Machine-learned estimates follow: all values approximate what the named method would give, and none is a calculation or measurement. Some random noise has been added.

For a system consisting of the Mn_i-Re_Si associate in zinc-blende Si0.5Ge0.5 (ordered alloy), the ML-DFT-HSE06 binding energy for neutral pair from neutral constituents (> 0 is attractive) is about 1.75 eV.
ML-DFT-HSE06 binding energy Eb (neutral pair from neutral constituents, energy cost of separating the pair) for a pair made of C replacing Se and Na at an interstitial site (C_Se–Na_i) in 2H-tungsten diselenide: 1.83 eV.
The short answer is that the ML-DFT-HSE06 interstitial detachment energy (cost of moving the added interstitial far from the cluster, all species neutral) for the defect in diamond-cubic Ge made by adding interstitial zinc to a complex of one vacancy and four S on adjoining lattice sites is 1.9 eV.
In the case of the Mo₃Ge (A15)/Si(110) heterointerface hosting an extra sodium atom between lattice sites (remark: an idealized interface), the segregation energy per dopant atom from ML-DFT-r2SCAN is -1.50 eV.
Checked the ML-DFT-HSE06 pair binding energy for neutral pair from neutral constituents (energy released on pairing) for a defect pair of an interstitial Na atom and a F substitutional in Ge and got 1.46 eV.
Evaluating the pair binding energy (positive if bound) for neutral defects for the Ru–vacancy complex (Ru_Ge–V_Si) in zincblende Si₀.₅Ge₀.₅ (atomically ordered alloy) with ML-DFT-HSE06 gives 1.89 eV.
Question: For Auᵢ-Hf_Si in elemental silicon (Si), what is the binding energy (positive if they attract) (between neutral defects) in ML-DFT-HSE06? Answer: about 2.6 eV.
Question: For the Li(i)–Ca(Si) center in 3C-SiC (F-43m), what is the association energy (neutral defects, isolated defects minus complex) in ML-DFT-HSE06? Answer: 2.5 eV.
For the relaxed work of separation of the Pt(001)-on-SrHfO₃(001) interface carrying 9.6e14 oxygen atoms per square centimetre (remark: this method failed a lab check: a work of adhesion's change between two substrates), ML-r2SCAN+rVV10 yields about 0.9 J m-2.
For a system consisting of substitutional Sc paired with substitutional Zr in silicon-I, the ML-DFT-HSE06 pairing energy for neutral defects (positive = bound) is about 1.96 eV.
For a substitutional zirconium impurity at the gallium site neighboring a substitutional fluorine impurity at the arsenic site (Zr_{Ga}–F_{As}) in zinc-blende gallium monoarsenide (F-43m), we find the ML-DFT-HSE06 complex binding energy (neutral defects, energy cost of separating the pair) to be 1.3 eV.
The ML-DFT-HSE06 value of the binding energy of the complex for neutral pair from neutral constituents (isolated defects minus complex) for a Cr_Zr-Li_i pair in HfZrO4 (Pc, #7, an ordered alloy) is about 4.5 eV.
Property: interstitial binding energy (relative to the existing neutral cluster and a distant neutral interstitial, positive if bound); system: the vacancy-centred Ga2V cluster in diamond cubic Si with the fluorine interstitial attached; ML-DFT-HSE06 value: about 3.22 eV.
